Machine-learning estimates (not calculations)

ML-DFT-r2SCAN gives BaScCo4P4 (space group P4/mmm) an ε2 at 1.25 eV excluding the intraband (Drude) term of 19.5.